Machine-learning estimates for known or invented materials (not simulated directly).

1L-SnSe$_{2}$ supported on V(110) was studied in ML-r2SCAN+rVV10 with HSE06 band edges (remark: this method failed a lab check), where its electron barrier equals 0.6 eV.